Task: estimate the ML-r2SCAN+rVV10 result for amorphous Ge0.73Ga0.27O1.865 (remark: a learned potential made the glass).
Answer: E 54 GPa